Calculated results with some random noise added

When Nb on the Hf sublattice directly beside C at a site normally held by O in monoclinic HfO2 (P21/c) is calculated with approximate HSE06, the fixed-charge binding energy for C_O(+3) + Nb_Hf(+1) → C_O–Nb_Hf(+4) is 0.08 eV.